ML estimates for materials that may not exist.

1. cubic Ba3SbO (space group Pm-3m), neutral O-site vacancy, in the oxygen-rich limit: ML-r2SCAN+rVV10 formation energy 6.47 eV
2. monoclinic InNb3O9 (space group P21/c), neutral O-site vacancy, in the oxygen-rich limit: ML-r2SCAN+U formation energy 4.52 eV
3. YBO2Te (space group Cmc21), neutral O vacancy, O-rich: ML-r2SCAN+rVV10 formation energy 6.41 eV
4. Ti4GeSi7 (space group I212121), neutral Ge vacancy, Ge-rich: ML-r²SCAN formation energy 2.10 eV
5. orthorhombic RbCaGaTe3 (space group Cmcm), neutral Ca-site vacancy, in the calcium-rich limit: ML-r2SCAN+rVV10 formation energy 5.38 eV
6. tetragonal Y2ScZnC (space group P4/mmm), neutral Sc-site vacancy, in the scandium-rich limit: ML-r²SCAN formation energy 3.53 eV
7. cubic K3SbO3 (space group P213), neutral K-site vacancy, in the potassium-rich limit: ML-r²SCAN formation energy 3.32 eV
8. tetragonal AsGeSbO6 (space group P42nm), neutral O-site vacancy, in the oxygen-rich limit: ML-r2SCAN+U formation energy 2.88 eV
9. trigonal Co6Sn9Se5S10 (space group P-3m1), neutral Se-site vacancy, in the selenium-rich limit: ML-r2SCAN+rVV10 formation energy 2.24 eV
10. triclinic Ba4Hf3ZrO12 (space group P-1), neutral Zr-site vacancy, in the zirconium-rich limit: ML-r²SCAN formation energy 16.27 eV
11. rhombohedral Ba3Rh2IrO9 (space group R-3m), neutral Ir-site vacancy, in the iridium-rich limit: ML-r²SCAN formation energy 3.06 eV
12. monoclinic LiPrS2 (space group P21/c), neutral S-site vacancy, in the sulfur-rich limit: ML-r2SCAN+rVV10 formation energy 4.61 eV
13. monoclinic BiCdInS4 (space group Pm), neutral In-site vacancy, in the indium-rich limit: ML-r²SCAN formation energy 3.92 eV
14. tetragonal TaGeTe (space group P4/nmm), neutral Ge-site vacancy, in the germanium-rich limit: ML-r²SCAN formation energy 1.53 eV
15. Mo2Ta3 (space group P21/m), neutral Mo vacancy, Mo-rich: ML-r²SCAN formation energy 3.27 eV
16. tetragonal Fe3V4 (space group I4/mmm), neutral vanadium-site vacancy, in the vanadium-rich limit: ML-r²SCAN formation energy 2.24 eV